Sr7CePd8 (110) surface in Pm-3m / ML-r²SCAN / surface energy 0.65 J/m²
YLuO3/LaScO3 on SrZr0.75Hf0.25O3(001) / an ML model of a dielectric-dependent hybrid+SOC (remark: this method failed a lab check) / conduction band step from YLuO3 to LaScO3 -0.49 eV
Ca8N5Cl in I-4, at 300 K / ML-r²SCAN / lattice contribution to thermal conductivity in the isotopically pure limit 2.54 W/m-K
CaSeO4 in Ima2 / ML-SCAN / predicted electronic band gap 3.99 eV
CrRu4Ga2Al in I4_1/amd / ML-r²SCAN / plasma energy ħω_p 4.00 eV
Ca2Ga2SeS4 (11-20) surface in P-3m1, from the bulk band edges / ML-r2SCAN+rVV10 / ionization potential (IP) 4.78 eV
Sr4ZnAg12Se9S2 in Cm / ML-r²SCAN / modulus of elasticity in shear 16.5 GPa
SrGa3Cu14Pt15 (212) surface in P-1 / ML-r²SCAN / work function 4.72 eV